1. Ag$_{8}$ErV$_{4}$ in I4/mmm, #139: ML-r²SCAN modulus of rigidity (G) 38.5 GPa
2. amorphous Mg21Ge22S17Se40: an ML model of a learned potential density 3.71 g/cm³
3. MgSi3Al in Pmmm: ML-r²SCAN intraband plasma frequency 5.30 eV
4. intermetallic BaRhNbSn2 in No. 119: ML-r²SCAN enthalpy of formation -0.45 eV/atom
5. lithium gallate (LiGaO$_{2}$) in R-3m, #166: ML-r2SCANh (remark: without LO-TO splitting) maximum zone-center phonon frequency (no LO-TO splitting) 620 1/cm
6. BeIn$_{2}$S$_{22}$Sc$_{3}$Y$_{9}$ in P1, #1: ML-HSE estimated electronic band gap 2.75 eV
7. Cr$_{5}$Te in P3m1, #156: ML-GGA-PBEsol enthalpy of formation 0.21 eV/atom
8. Cu$_{4}$S$_{6}$Si in I-42d, #122: ML-r2SCAN+U estimated electronic band gap 0.00 eV
9. Ba2TiSiP4 in C2, Ti vacancy: ML-HSE (remark: further charges may be stable) charge-state transition level (+/0) referenced to the VBM 0.82 eV
10. Ca$_{2}$N$_{2}$Sr in P-3m1, #164: ML-r2SCAN+rVV10 hole effective mass m$_{p}$* 1.84 m₀
11. Ca7Au3 in Pbca, (011) surface: ML-r²SCAN E$_{vac}$ − E$_{F}$ 2.79 eV
12. 55Ta$_{2}$O$_{5}$·23.3GeO$_{2}$·21.7HfO$_{2}$ glass: ML-r2SCAN with HSE06's shift (remark: a learned potential made the glass; this method failed a lab check) estimated optical band gap (Tauc) 4.80 eV